Provenance: each value below was estimated by a machine-learned model emulating the named method, and none was calculated or measured. Some random noise has been added.

The pair binding energy (neutral charge states, negative if unbound) that surrogate HSE06 assigns to the nearest-neighbour configuration of an extra S atom between lattice sites and P on the Zn sublattice in ZnO (P63mc) is 3.00 eV.
The defect-pair binding energy obtained with surrogate HSE06 for substitutional F on the As site with substitutional Ta on the Al site as its nearest neighbour in AlAs (remark: all defects neutral) is 0.4 eV.
With exchange and correlation described by surrogate HSE06, the pair binding energy for the nearest-neighbour configuration of a single H adatom and a single S adatom in monolayer WSe2 (remark: all defects neutral) is about 1.5 eV.
If surrogate HSE06 is used for the Ca-on-C substitution paired with a single Ag atom replacing C at nearest-neighbour distance in diamond, the resulting complex binding energy (sum of the two neutral formation energies minus that of the neutral pair) is 1.92 eV.
The entry for the nearest-neighbour configuration of an interstitial B atom and one Ca atom in place of a host B atom in bulk hexagonal BN records the surrogate HSE06 binding energy (cost of moving the two defects far apart, all species neutral) as about 9.53 eV.
For zinc-blende InP containing the Ta-on-In substitution and Bi occupying one P site as nearest neighbours (remark: all defects neutral), surrogate HSE06 gives the binding energy as about -0.1 eV.
The surrogate HSE06 result for the pairwise binding energy of an interstitial Nb atom and a single Ru interstitial side by side in hexagonal La2O3 (remark: all defects neutral) is 1.8 eV.
The surrogate HSE06 result for the binding energy (drop in energy from two distant neutral defects to one neutral pair) of the Hf_i defect next to interstitial Zr in InGaAs2 (P-4m2) is 0.63 eV.
For the nearest-neighbour pair of interstitial S and substitutional vanadium on the B site in bulk hexagonal BN, surrogate HSE06 gives the pair binding energy (neutral charge states, negative if unbound) as about 5.13 eV.
In surrogate HSE06, the pairing energy (isolated neutral defects minus neutral pair, positive if bound) associated with Cu occupying one In site paired with an empty In lattice site at nearest-neighbour distance in InGaAs2 is 0.2 eV.
The surrogate HSE06 number for the binding energy of substitutional La on the Ti site adjacent to the Be-on-Ti substitution in SrTiO3 (I4/mcm) (remark: all defects neutral) is 0.0 eV.
Using surrogate HSE06, we find that the binding energy (cost of moving the two defects far apart, all species neutral) for a single Ta atom replacing Al next to As substituting for N in wurtzite AlN is 0.06 eV.
For reference, the surrogate HSE06 defect-defect binding energy for an interstitial Pt atom in the first coordination shell of the Zr_i defect in Ga2O3 (remark: all defects neutral) is about 0.52 eV.
Here the neutral binding energy (referenced to the two isolated neutral defects, positive if pairing is favoured) for the first-neighbour pair formed by the S_i defect and the Re-on-W substitution in bulk 2H-WS2 is given by surrogate HSE06 as 0.61 eV.
We consider a complex of Mo at a site normally held by Hf and Bi substituting for O at nearest-neighbour separation in polar orthorhombic HfO2, for which the surrogate HSE06 binding energy (neutral pair relative to its separate neutral parts, positive if bound) is about 2.0 eV.
